Estimates, from a fitted model

Per our discussion, CsF3Mg has an ML-estimated fundamental band gap of 10.10 electronvolts. Per our discussion, Br17Hf2 has an ML-estimated enthalpy of formation of -1.0 eV/atom. Per our discussion, AlCr2O (P6_3/mmc) has an ML-estimated polycrystalline shear modulus of 81 GPa. Per our discussion, P2_12_12_1 CrCu3S3 has an ML-estimated electron work function of 5.1 eV. Per our discussion, Bi2GaIn3O9 has an ML-estimated refractive index of 2.21. Per our discussion, AlH3Ti3 has an ML-estimated characteristic Debye temperature of 650 K. Per our discussion, Al0.06Bi1.94O3 has an ML-estimated fundamental band gap of 3.12 electronvolts. Per our discussion, Cr3Ni has an ML-estimated characteristic Debye temperature of 570 K. Per our discussion, Li3YP2O8 has an ML-estimated volume per atom of 11.36 Å³. Per our discussion, HgSe2Sr has an ML-estimated fundamental band gap of 0.86 electronvolts. Per our discussion, GaO4V has an ML-estimated coefficient of linear thermal expansion of 8 10⁻⁶/K. Per our discussion, KLa2TaO6 has an ML-estimated fundamental band gap of 4.41 electronvolts.